Surrogate-model predictions

alpha-GaN, nearest-neighbor In(Ga)–Re(Ga) pair
functional: ML-predicted HSE
E_bind (isolated defects minus complex) for In(Ga)^0 + Re(Ga)^- ⇌ (In(Ga)–Re(Ga))^-: 0.04 eV

monoclinic HfO2 (P21/c), P on Hf's site next to interstitial Cu
functional: estimated HSE
E_bind (isolated defects minus complex) for P(Hf)^+ + Cu(i)^2+ ⇌ (P(Hf)–Cu(i))^3+: 0.49 eV